Estimates from a network trained on simulations for materials that may not exist (not calculations):

Calculations on amorphous As₅₁Ge₁₁S₉Te₂₉ with ML-r2SCAN+D3 (remark: a learned potential made the glass) yield a predicted electronic gap not counting tail states of 1.19 eV. With ML-r²SCAN, we obtain for amorphous Si₀.₈₂Ta₀.₁₈O₂.₀₉ (remark: a learned potential made the glass) a predicted bandgap with tail states of 4.38 eV. Calculations on amorphous As₁₂Se₆₈Si₂₀ with ML-HSE (remark: a learned potential made the glass) yield a predicted electronic gap not counting tail states of 2.58 eV. Calculations on amorphous Sb₄₂Se₅₈ with ML-HSE (remark: a learned potential made the glass) yield a predicted electronic gap not counting tail states of 1.76 eV. With ML-HSE, we obtain for amorphous Si₀.₆₂Y₀.₂₈Sc₀.₁OxNy (N/(N+O) = 0.05) (remark: a learned potential made the glass) a predicted bandgap with tail states of 5.21 eV. Calculations on amorphous Sb28Ge8Si13Te51 with ML-r2SCAN+D3 (remark: a learned potential made the glass) yield a predicted electronic gap not counting tail states of 1.08 eV. Calculations on amorphous Si59Ta41 oxynitride with 18% N with ML-HSE (remark: a learned potential made the glass) yield a predicted bandgap with tail states of 3.65 eV. With ML-HSE, we obtain for amorphous Sb79Al21 oxynitride with 33% N (remark: a learned potential made the glass) a predicted bandgap with tail states of 2.67 eV. With ML-r²SCAN, we obtain for amorphous Ge₀.₄₉Mg₀.₂₈La₀.₂₃O₁.₆₀₅ (remark: a learned potential made the glass) a predicted bandgap with tail states of 3.84 eV. With ML-r²SCAN, we obtain for amorphous Si64Mg28Ti8 oxide (remark: a learned potential made the glass) a predicted bandgap with tail states of 3.21 eV. Calculations on amorphous Ge19Si13Se50Te18 with ML-r2SCAN+D3 (remark: a learned potential made the glass) yield a predicted electronic gap not counting tail states of 1.49 eV. With ML-r2SCAN+D3, we obtain for amorphous As14Sb21Si10S51Te4 (remark: a learned potential made the glass) a predicted electronic gap not counting tail states of 1.87 eV.